Learned estimates of DFT results (not simulated directly).

Formula	Symmetry	Case	Method	Remark	Result
Zn3CaO4	Pmmm	-	ML-DFT-r2SCAN	-	electron polaron mass 0.33 m_e
IrCrZrPd	F-43m	-	ML-DFT-r2SCAN	-	daylight through a 10 nm film 30 %
InPO4	Cmcm	Mn on In's site, in the growth that favours it most	ML-r2SCAN with HSE06 band edges	further charges may be stable	formation energy with Fermi level at valence band top (charge -1) 3.1 eV
BiCoO3	Pnma	-	ML-DFT-r2SCAN	-	strongest infrared line 251 cm-1
ThB2O5	C2/c	-	ML-DFT-r2SCAN	-	electron density of states mass 10 m_e
RbNaH10C8O12	P21	-	ML-r2SCAN+rVV10 and r2SCAN	-	largest longitudinal d 8 pC/N
Mo4Mn6CN2	P6322	-	ML-DFT-r2SCAN	-	largest spin moment within a sphere 3.1 μB
AlMn3V2	P-3m1	-	ML-DFT (LDA)	-	magnetisation 0.30 T